Estimated by a model fitted to DFT

Compound; Functional; Remark; Ideal work of separation [J m⁻²]
cubic BaSe (100) on an orthorhombic Ag2GeO3 (001) substrate; ML-estimated r2SCAN+rVV10; -; 1.16
P-421m BaS3(100) on R-3m RbTbSe2(11-20); ML-estimated r2SCAN+rVV10; -; 0.59
hexagonal TaSi2 (10-10) on a GaSe (0001) (P63/mmc) substrate; ML-estimated r2SCAN+rVV10; this method failed a lab check: work of separation; 0.79
tetragonal Zr5Te4 (110) on a tetragonal LaCuOS (001) substrate; ML-estimated r2SCAN+rVV10; this method failed a lab check: work of separation; 1.26
CrB-type NiB (010) on a rhombohedral Ba2BiSbO6 (01-12) substrate; ML-estimated r2SCAN+rVV10; this method failed a lab check: work of separation; 0.72
MAX-phase V2GaC (0001) on a rhombohedral RbLaS2 (0001) substrate; ML-estimated r2SCAN+rVV10; this method failed a lab check: work of separation; 0.39
P6/mmm LaCu2(0001) on Pm-3m NdHg(110); ML-estimated r2SCAN+rVV10; -; 2.19
tetragonal YSi2 (001) on a tetragonal Ba2SnO4 (001) substrate; ML-estimated r2SCAN+rVV10; this method failed a lab check: work of separation; 0.89
orthorhombic Ti3B4 (001) on a monoclinic LuNbO4 (110) substrate; ML-estimated r2SCAN+rVV10; this method failed a lab check: work of separation; 1.41
cubic HfW2 (111) on a hexagonal GaN (10-10) substrate; ML-estimated r2SCAN+rVV10; this method failed a lab check: work of separation; 3.61
P63/mmc Tm(10-10) on Im-3m W(100); ML-estimated r2SCAN+rVV10; -; 3.91
P4mm PbTiO3(100) on Pmn21 Cu2CdGeS4(010); ML-estimated r2SCAN+rVV10; -; 0.53
bcc Nb (111) on a FeB-type ZrGe (001) substrate; ML-estimated r2SCAN+rVV10; -; 3.29
hexagonal Tb (10-11) on a cubic Rb2O (111) substrate; ML-estimated r2SCAN+rVV10; this method failed a lab check: work of separation; 0.86
rhombohedral Sb2Te2Se (0001) on a hexagonal CaIn2P2 (0001) substrate; ML-estimated r2SCAN+rVV10; -; 0.93
I4/mcm CuAl2(110) on F-43m CdS(111)A; ML-estimated r2SCAN+rVV10; this method failed a lab check: work of separation; 1.12